ML estimates for known or invented materials (not calculations):

When Tl3LaPu2Te6 [C2/m] is calculated with ML-r2SCAN+rVV10, the estimated energy band gap is 0.58 eV.
When Li3PaAc2As6 [C2/m] is calculated with ML-DFT-r2SCAN, the estimated energy band gap is 0.26 eV.